Predictions of a model fitted to DFT:

crystal, space group, functional, mean electron effective mass [m_e]
C2H10Rb2N2Pt, #128, ML-r2SCAN+rVV10, 0.7
GdO3S2H4, P3221, ML-r2SCAN+U+rVV10, 8
Zn5Se3I4, #12, ML-r²SCAN, 0.25
TlAcTeO6, P-31c, ML-r²SCAN, 0.4
K2VF5·H2O, #15, ML-r2SCAN+U, 33
Ca5MgWO6F6, P1, ML-r²SCAN, 6
Ra2SnBNF6, F-43m, ML-r2SCAN+rVV10, 1.1
SrSnIrPdO6, #2, ML-r2SCAN+rVV10, 9
C26H18Cl6Hf2O2, #2, ML-r2SCAN+rVV10, 8
ordered MgTe0.6Se0.4, #119, "ML-r2SCAN, without spin-orbit coupling, over all directions", 0.23
Ba2ZnBiP, #11, ML-r2SCAN+rVV10, 0.7
HfO(SeO4), P-42m, ML-r²SCAN, 0.7